# Estimates from a network trained on simulations for real and hypothetical materials

Compound & Symmetry & System & Functional & Result \\
\hline
AlTiCP & R3m & - & ML-DFT-r2SCAN & incompressibility 151 GPa \\
tetragonal ZnCoF$_{5}$ & #137 & - & ML-r2SCAN+U and HSE06 & optical permittivity ε$_{opt}$ 2.6 \\
rhombohedral Ba$_{3}$CeCrS$_{6}$ & #167 & - & ML-r2SCAN+rVV10 & hole mass 16 m_0 \\
rhombohedral Co$_{9}$Te$_{14}$ & #146 & - & ML-r2SCAN+U & incompressibility 70 GPa \\
tetragonal C$_{5}$B$_{4}$ & #87 & (0 0 1) facet & ML-RPBE & DFT-RPBE adsorption energy E$_{ads}$ of O -0.2 eV \\
Y2HfRuO7 & Fd-3m & Y–Ru antisite pair, charge: 0 & ML-r2SCAN+U & formation energy of a pair of neighbouring anti-site defects 2.8 eV \\
hexagonal Ba$_{4}$Nb$_{2}$O$_{9}$ & #176 & Vac$_\text{Ba}$ migration, ion charge: 2, path: the easiest & ML-r2SCAN on a learned potential's paths & migration energy 1.0 eV \\
single-layer BiOI contacted by Sb(0001) & - & - & ML-r2SCAN+rVV10 & work of adhesion W$_{adh}$ for rigid separation 0.2 J/m2 \\